Machine-learning estimates for possibly hypothetical materials (not first-principles results)

[ML-r2SCAN meta-GGA] SrCu7Te8Ir8O48 (Cm): ω_p,max = 0.74 eV
[ML-r2SCAN meta-GGA] CaAu4In (Cmcm): ω_p,max = 5.83 eV
[ML-r2SCAN meta-GGA] Fe3SnPt2S6 (Amm2): ω_p,max = 1.30 eV
[ML-r2SCAN meta-GGA] Zn2Cu6Fe5 (I4/mmm): ω_p,max = 6.35 eV
[ML-r2SCAN meta-GGA] NiPd4Zn5 (P4/mmm): ω_p,max = 7.29 eV
[ML-r2SCAN meta-GGA] Ti2Cr4Si3S3 (C2/c): ω_p,max = 1.67 eV
[ML-r2SCAN meta-GGA] NbRhZn2 (Pmmn): ω_p,max = 3.45 eV
[ML-r2SCAN meta-GGA] CaIn2C2 (Immm): ω_p,max = 3.39 eV
[ML-r2SCAN meta-GGA] PdHf2NiCu2Al3 (Amm2): ω_p,max = 4.77 eV
[ML-r2SCAN meta-GGA] Ni2Pt2Cu (Immm): ω_p,max = 5.61 eV
[ML-r2SCAN meta-GGA] Ba6Ga2Si12Ni15 (P-1): ω_p,max = 3.43 eV
[ML-r2SCAN meta-GGA] Sr2Mn10Ag5Pd2 (R-3): ω_p,max = 2.45 eV
[ML-r2SCAN meta-GGA] Ca2Ni3GaV4 (P-4m2): ω_p,max = 2.50 eV
[ML-r2SCAN+rVV10] Ca3Ac3SnGe2N (P3m1): ω_p,max = 0.73 eV
[ML-r2SCAN meta-GGA] Y3Rh2In3 (P-62m): ω_p,max = 4.87 eV
[ML-r2SCAN meta-GGA] La2Rh4CuSn3 (P-4m2): ω_p,max = 3.67 eV